Approximate values from a learned model for possibly hypothetical materials (not first-principles results):

Sr4Ir3C5 (C2/m, monoclinic) by ML-DFT (r2SCAN) -> intrinsic resistivity at 300 K 73 μΩ-cm